README: all listed values are machine-learned estimates of what the stated method would give and should not be cited as calculations or measurements. Some random noise has been added.

With estimated HSE06, the complex binding energy for neutral defects (energy released on pairing) for As on Ge's site next to interstitial Ag in rutile GeO2 (P42/mnm) is 0.57 eV.
The estimated HSE06 data give the association energy (neutral defects, energy released on pairing) for a pair made of Pd in an interstitial position and N in an interstitial position in 3C-silicon carbide (F-43m, #216) as 2.43 eV.
The estimated HSE06 functional places the binding energy (positive if they attract) (between neutral defects) for an Al interstitial complexed with a Sb substitutional on Ga in zinc-blende AsGa (F-43m) at about 0.2 eV.
Estimated HSE06 | a nearest-neighbor Cd_W–Na_W pair in tungstenite (tungsten(IV) sulfide) (P63/mmc, hexagonal) | Eb (neutral defects, isolated defects minus complex) | 0.61 eV
Estimated HSE06 puts the pairing energy (energy released on pairing) for neutral defects for a gold–fluorine defect pair (Au_Si–Fᵢ) in quartz (silicon dioxide) (#154) at 2.0 eV.
The predicted association energy (neutral pair from neutral constituents, isolated defects minus complex) for the Bi_O–Bi_O center in θ-Al₂O₃, using estimated HSE06, is 0.60 eV.
Result for B on Mg's site next to vanadium on Mg's site in MgO (Fm-3m), estimated HSE06 level, complex binding energy (neutral defects, energy released on pairing): 1.6 eV.
Using estimated HSE06, we find that the Eb for neutral pair from neutral constituents (positive if bound) for F on O's site next to Ga on Zr's site in monoclinic ZrO2 (P21/c) is 4.65 eV.
The predicted binding energy (positive if they attract) (between neutral defects) for B(i)-N(O) in rhombohedral AlLaO3, using estimated HSE06, is 4.66 eV.
